Values estimated by a neural network for possibly hypothetical materials:

At the ML-GW (G0W0@r2SCAN) level, UCr3Na4O14 [P-1, #2] shows a predicted electronic band gap of 4.94 eV.